Machine-learning estimates, not calculations

## alpha-Al2O3 (space group R-3c), Te on O's site next to a vacancy of O
ML-predicted DFT-HSE06 results
remark: shallow levels aren't counted
charge-state transition level (0/1+) referenced to the VBM: 4.36 eV

## cubic yttrium sesquioxide (space group No. 206), complex formed by tin incorporated on the yttrium sublattice and copper incorporated on the yttrium sublattice (Sn_Y–Cu_Y)
surrogate DFT-HSE06 results
E_bind (energy released on pairing) for Cu_Y²⁻ + Sn_Y¹⁺ -> (Cu_Y-Sn_Y)¹⁻: 0.86 eV

## HfZrO4 (space group Pc), S on O's site next to a vacancy of O, an ordered alloy
estimated DFT-HSE06 results
E_bind (energy released on pairing) for S_O²⁺ + V_O²⁺ -> (S_O-V_O)⁴⁺: 0.54 eV

## 4H-carborundum, complex formed by potassium at an interstitial site and chlorine at an interstitial site (Kᵢ–Clᵢ)
ML-predicted DFT-HSE06 results
E_bind (energy released on pairing) for neutral defects: 2.37 eV

## monoclinic HfO2 (space group P21/c), Mg on Hf's site next to interstitial Mn
estimated DFT-HSE06 results
remark: shallow levels aren't counted
charge-state transition level (3-/2-) referenced to the VBM: 5.05 eV

## wurtzite GaN (space group P63mc), Sc on Ga's site next to Ti on Ga's site
ML-estimated DFT-HSE06 results
remark: shallow levels aren't counted
charge-state transition level (0/1+) under the CBM: 0.35 eV

## BN (boron nitride) (space group No. 216), complex formed by vanadium at an interstitial site and lithium at an interstitial site
estimated DFT-HSE06 results
remark: shallow levels aren't counted
charge-state transition level (0/1+) referenced to the VBM: 4.07 eV

## CdTe (cadmium(II) telluride), complex formed by niobium incorporated on the cadmium sublattice and magnesium incorporated on the cadmium sublattice (Nb_Cd–Mg_Cd)
ML-estimated DFT-HSE06 results
remark: shallow levels aren't counted
charge-state transition level (0/1+) referenced to the VBM: 1.41 eV

## 2H-moly disulfide, complex formed by nitrogen incorporated on the sulfur sublattice and magnesium incorporated on the molybdenum sublattice (N_S–Mg_Mo)
surrogate DFT-HSE06 results
remark: shallow levels aren't counted
charge-state transition level (3-/2-) referenced to the VBM: 1.19 eV

## bixbyite diindium trioxide, complex formed by scandium incorporated on the indium sublattice and lithium incorporated on the indium sublattice (Sc_In–Li_In)
ML-estimated DFT-HSE06 results
E_bind (energy released on pairing) for Li_In¹⁺ + Sc_In¹⁺ -> (Li_In-Sc_In)²⁺: 0.51 eV

## 2H-tungsten(IV) sulfide, complex formed by nickel at an interstitial site and fluorine incorporated on the sulfur sublattice (Niᵢ–F_S)
ML-estimated DFT-HSE06 results
remark: shallow levels aren't counted
charge-state transition level (1-/0) referenced to the VBM: 1.3 eV

## wurtzite beryllium monoxide, complex formed by hafnium incorporated on the beryllium sublattice and hafnium incorporated on the beryllium sublattice (Hf_Be–Hf_Be)
ML-DFT-HSE06 results
remark: shallow levels aren't counted
charge-state transition level (3-/2-) referenced to the VBM: 9.47 eV

## anatase titanium(IV) oxide, complex formed by a titanium monovacancy and silver incorporated on the titanium sublattice (V_Ti–Ag_Ti)
ML-estimated DFT-HSE06 results
E_bind (energy released on pairing) for Ag_Ti³⁻ + V_Ti⁴⁻ -> (Ag_Ti-V_Ti)⁷⁻: -0.71 eV

## GaAs (gallium monoarsenide), migration of the Na_Ga–V_Ga pair, charge state -5
estimated DFT-r2SCAN results
migration barrier: 2.13 eV

## MgO (space group Fm-3m), Zr on Mg's site next to interstitial Co
surrogate DFT-HSE06 results
remark: shallow levels aren't counted
charge-state transition level (1+/2+) referenced to the VBM: 4.59 eV

## wurtzite ZnO (space group P63mc), Cu on Zn's site next to interstitial O
ML-estimated DFT-HSE06 results
remark: shallow levels aren't counted
charge-state transition level (0/1+) under the CBM: 1.81 eV

## diamond-cubic carbon, rhenium diffusing interstitially, charge state +1
surrogate DFT-HSE06 results
migration barrier: 3.52 eV

## zincblende zinc monosulfide, fluorine diffusing interstitially, charge state -1
ML-predicted DFT-r2SCAN results
migration barrier: 1.2 eV

## beta-trisilicon tetranitride, complex formed by vanadium at an interstitial site and a silicon monovacancy
ML-predicted DFT-HSE06 results
remark: shallow levels aren't counted
charge-state transition level (2-/1-) under the CBM: 2.68 eV

## α-quartz silicon(IV) oxide, complex formed by beryllium at an interstitial site and copper incorporated on the silicon sublattice (Beᵢ–Cu_Si)
ML-estimated DFT-HSE06 results
E_bind (energy released on pairing) for Cu_Si²⁻ + Beᵢ²⁺ -> (Cu_Si-Beᵢ)⁰: 4.31 eV

## m-zirconium(IV) oxide, complex formed by antimony incorporated on the zirconium sublattice and sodium incorporated on the zirconium sublattice (Sb_Zr–Na_Zr)
estimated DFT-HSE06 results
E_bind (energy released on pairing) for neutral defects: 4.21 eV

## AlN (aluminium nitride), complex formed by lanthanum incorporated on the aluminum sublattice and carbon incorporated on the nitrogen sublattice (La_Al–C_N)
estimated DFT-HSE06 results
E_bind (energy released on pairing) for C_N¹⁻ + La_Al⁰ -> (C_N-La_Al)¹⁻: -0.09 eV

## Si (elemental silicon), migration of the Mn_Si–V_Si pair, charge state -1
ML-predicted DFT-r2SCAN results
migration barrier: 1.35 eV

## ZrSiO4 (space group I41/amd), O on Zr's site next to Si on O's site
surrogate DFT-HSE06 results
remark: shallow levels aren't counted
charge-state transition level (4-/2-) referenced to the VBM: 5.1 eV